Estimated by a model fitted to DFT

Fm-3m NdTe(100) on P-3m1 Ag2F(01-11)
functional: ML-predicted r2SCAN+rVV10
work of separation: 1.66 J/m²

Pm-3m LaPb3(111) on P-3m1 TiTe2(0001)
functional: ML-predicted r2SCAN+rVV10
work of separation: 0.63 J/m²

Pnma ZrPtGe(001) on P63/mmc Tl(10-11)
functional: ML-predicted r2SCAN+rVV10
work of separation: 1.74 J/m²

tetragonal TiAlN2(001) [rock salt (100)]/orthorhombic AuSn4(110) junction
functional: ML-predicted r2SCAN+rVV10
work of separation: 1.33 J/m²

I-42d CuInSe2(101) on R-3m NaScO2(0001)
functional: ML-predicted r2SCAN+rVV10
work of separation: 0.53 J/m²

rhombohedral Ba2NF(01-12)/monoclinic As2Te3(100) junction
functional: ML-predicted r2SCAN+rVV10
work of separation: 0.83 J/m²

α-Ti3AlC2(0001)/orthorhombic Ag3Sn(100) junction
functional: ML-predicted r2SCAN+rVV10
work of separation: 3.54 J/m²

cubic YPt3(111)/cubic ZrB12(111) junction
functional: ML-predicted r2SCAN+rVV10
work of separation: 3.96 J/m²

TiSi2(021) [Cmcm]/cubic ZrRu(100) junction
functional: ML-predicted r2SCAN+rVV10
work of separation: 4.71 J/m²

Be(0001)/Si-terminated Mo3Si(110) (A15 structure) interface
functional: ML-predicted r2SCAN+rVV10
remark: this method has passed no lab check, and failed one on pairs that react
work of separation: 2.78 J/m²

Hf(0001)/K-terminated KMgF3(001) (cubic perovskite structure) interface
functional: ML-predicted r2SCAN+rVV10
remark: this method failed a lab check: a work of adhesion's change between two substrates
work of separation: 0.56 J/m²

Al(111)/NiSi(111) (MnP structure) interface
functional: ML-predicted r2SCAN+rVV10
remark: this method has passed no lab check, and failed one on pairs that react
work of separation: 2.67 J/m²

tetragonal Hf3Si2(100)/cubic LaH2(111) junction
functional: ML-predicted r2SCAN+rVV10
work of separation: 1.79 J/m²

tetragonal SrWO4(001)/tetragonal KN3(001) junction
functional: ML-predicted r2SCAN+rVV10
work of separation: 0.51 J/m²

MoSi2-type TaNi2(001)/rhombohedral PdCoO2(01-12) junction
functional: ML-predicted r2SCAN+rVV10
work of separation: 2.83 J/m²

P-6m2 ZrTe(11-20) on Fd-3m ScNi2(110)
functional: ML-predicted r2SCAN+rVV10
work of separation: 2.69 J/m²

hexagonal Re(0001)/cubic VH2(111) junction
functional: ML-predicted r2SCAN+rVV10
work of separation: 4.19 J/m²

hexagonal Tb(0001)/anti-ThCr2Si2-type La2BiO2(101) junction
functional: ML-predicted r2SCAN+rVV10
work of separation: 2.14 J/m²

tetragonal Zr5Te4(110)/orthorhombic BiTi8O7(010) junction
functional: ML-predicted r2SCAN+rVV10
work of separation: 1.09 J/m²

orthorhombic HfSi2(010)/hcp Lu(10-10) junction
functional: ML-predicted r2SCAN+rVV10
work of separation: 3.52 J/m²

rhombohedral Ti8C5(01-12)/tetragonal FeNi(001) junction
functional: ML-predicted r2SCAN+rVV10
work of separation: 3.63 J/m²

Fe(110) on SnO2(101) (rutile structure)
functional: ML-predicted r2SCAN+rVV10
remark: this method failed a lab check: a work of adhesion's change between two substrates
work of separation: 2.9 J/m²

Au(111)/TiC(110) (rock salt structure) interface
functional: ML-predicted r2SCAN+rVV10
remark: this method has passed no lab check, and failed one on pairs that react
work of separation: 2.88 J/m²

hexagonal Hf(0001)/cubic TiIr3(111) junction
functional: ML-predicted r2SCAN+rVV10
work of separation: 5.64 J/m²

tetragonal Zr2Si(101)/cubic SrO(100) junction
functional: ML-predicted r2SCAN+rVV10
remark: this method failed a lab check: work of separation
work of separation: 1.16 J/m²

CoAl(110)/RuB2(210) (ruthenium diboride structure) interface
functional: ML-predicted r2SCAN+rVV10
remark: this method has passed no lab check, and failed one on pairs that react
work of separation: 3.7 J/m²

hexagonal Ti2AlC(0001)/rhombohedral Ti2O3(0001) junction
functional: ML-predicted r2SCAN+rVV10
work of separation: 3.38 J/m²

orthorhombic Co2Si(001)/cubic GaN(110) junction
functional: ML-predicted r2SCAN+rVV10
remark: this method failed a lab check: work of separation
work of separation: 2.04 J/m²

Ce(001)/TiSi-terminated Ti5Si3(0001) (Mn5Si3 structure) interface
functional: ML-predicted r2SCAN+rVV10
remark: this method has passed no lab check, and failed one on pairs that react
work of separation: 2.75 J/m²

1T-PdTe2(0001)/L12 Ni3Si(100) junction
functional: ML-predicted r2SCAN+rVV10
work of separation: 2.76 J/m²

orthorhombic TiSi(210)/CsCl-type SmRh(100) junction
functional: ML-predicted r2SCAN+rVV10
work of separation: 3.83 J/m²

P4/nmm ZrSiSe(001) on R-3m KSmS2(10-14)
functional: ML-predicted r2SCAN+rVV10
remark: this method failed a lab check: work of separation
work of separation: 0.31 J/m²